Within ML-r2SCAN with HSE06 band edges, a vacant F site in orthorhombic CsRbWO2F4 (Ama2) (remark: further charges may be stable) is found to have a (+/0) CTL above the VBM of 4.06 eV.
LaCu2 on InGaP2(001) was studied in ML-r2SCAN meta-GGA, where its specific interface energy γi equals -1.61 J/m².
Within ML-HSE06 hybrid DFT, SrIn2O4 (Fd-3m) is found to have an electronic part of the relative permittivity (εel) of 3.54.
AlGaN2 (0001) with a Mo3Ge overlayer was studied in ML-r2SCAN meta-GGA, where its specific interface energy γi equals 1.86 J/m².
hexagonal HfTa2Nb2MoC12 (P6/mmm) was studied in ML-r2SCAN meta-GGA, where its formation energy equals -0.19 eV per atom.
Within ML-r2SCAN+rVV10 with HSE06 band edges, a Se-for-Sb substitution in tetragonal Ca4Sb2O (I4/mmm) (at the defect's most favorable μ limit) (remark: further charges may be stable) is found to have a formation energy with the Fermi level at midgap of -0.07 eV.
rhombohedral ReBe4Al (R3m) was studied in ML-GGA-PBEsol, where its shear modulus equals 144 GPa.
Within ML-r2SCAN+rVV10, a (1 0 0)-oriented surface of monoclinic NSe5 (C2) is found to have an ionisation energy of 5.32 eV.
Within ML-r2SCAN, from the Fermi surface, La14Y8Ni14Au3 (Cc) is found to have a directionally averaged Drude plasma energy of 1.61 eV.
orthorhombic GaSeCl (Pnnm) (at 300 kelvin) was studied in ML-r2SCAN meta-GGA, where its isotopically pure lattice thermal conductivity equals 2.27 W m-1 K-1.
Within ML-r2SCAN+rVV10, a (1 0 0)-oriented surface of orthorhombic La3Pt2Cu (Pnma) is found to have a work function Φ of 2.87 eV.
Within ML-RPBE, the (0001) surface of Mn2HfN3 (P63/mmc) is found to have a ΔE_C (RPBE) of 3.13 eV.